None of the values below was calculated or measured; each is a machine-learned estimate of what the named method would yield. Some random noise has been added.

Next is an interstitial cobalt atom bound to a vacancy whose nearest neighbours include three Mg in diamond cubic Si, where ML-predicted HSE06 puts the neutral-interstitial binding energy at 2.0 eV.
If you need the Eb for neutral pair from neutral constituents (energy cost of separating the pair) for a defect pair of a substitutional Y dopant and the Mo interstitial in germanium, ML-predicted HSE06 gives about 2.4 eV.
As for Br on N's site next to interstitial B in h-BN (P63/mmc), the binding energy (positive if bound) for neutral defects with ML-predicted HSE06 comes out at 5.14 eV.
Note that the ML-predicted HSE06 E<sub>b</sub> (neutral defects, > 0 is attractive) for the gold–iron complex (Au<sub>i</sub>–Fe<sub>i</sub>) in cubic BAs (F-43m) is about 1.2 eV.
As for substitutional carbon at the junction of Hf3Ge2 and Si(001) (remark: an idealized interface), the segregation energy (minimum dopant energy over interface sites minus its energy within the semiconductor) with ML-predicted r²SCAN comes out at about -1.0 eV.
Evaluating the binding energy of the added interstitial for an interstitial gold atom bound to the vacancy-dopant cluster AlV in diamond cubic Si (remark: all defects neutral) with ML-predicted HSE06 gives 5.1 eV.
Question: For a single silver interstitial located at the SiGe(001)/a-Si0.6Ca0.4O1.16N0.29 boundary (remark: an idealized interface; a learned potential made the glass), what is the segregation energy per atom (most stable interface position minus a position inside the semiconductor) in ML-predicted r²SCAN? Answer: -1.6 eV.
ML-predicted HSE06 predicts the binding energy (positive if they attract) (between neutral defects) for the (Sr(Si) + Mg(Ge)) complex in zinc-blende Si0.5Ge0.5 (alloy in an ordered configuration) to be about 3.02 eV.
The predicted relaxed work of separation (cost per unit area of detaching the film, with the impurity on the more favourable face) for C40-structured VSi2(11-21) coated with Ag(111), with sulfur at a dose of 1.1e15 cm^-2 at the boundary (remark: not checked against measurements), using ML-predicted r²SCAN, is 0.7 J/m2.
The dopant segregation energy that ML-predicted r²SCAN assigns to the Ti5Si3/Ge(110) interface with an extra copper atom between lattice sites (remark: an idealized interface) is -2.37 eV.
Checked the ML-predicted HSE06 E_bind (neutral pair from neutral constituents, positive if bound) for cadmium-site bismuth complexed with cadmium-site copper (BiCd–CuCd) in CdTe (cadmium(II) telluride) and got about 1.4 eV.
For reference, the ML-predicted r²SCAN minimum segregation energy (interface minus semiconductor interior, at the most favourable site) for ruthenium at an interstitial site in the interfacial region of Zr5Ge3/Si(111) (remark: an idealized interface) is -2.3 eV.
System: Mn on Ge's site next to Pt on Ge's site in zinc-blende SiGe (F-43m, an ordered alloy); functional: ML-predicted HSE06; binding energy E<sub>b</sub> for neutral pair from neutral constituents (> 0 is attractive): about 0.66 eV.
Within ML-predicted HSE06, the capture energy (drop in energy on adding one neutral interstitial to the neutral cluster) for a vacancy decorated with one N on adjacent substitutional sites in diamond-cubic Ge (Fd-3m) with an extra chlorine atom between lattice sites attached comes to about 3.14 eV.
Entry for a complex of one vacancy and one Mg and three Se on adjoining lattice sites in diamond cubic elemental silicon (remark: all defects neutral): ML-predicted HSE06 total binding energy = about 9.8 eV.
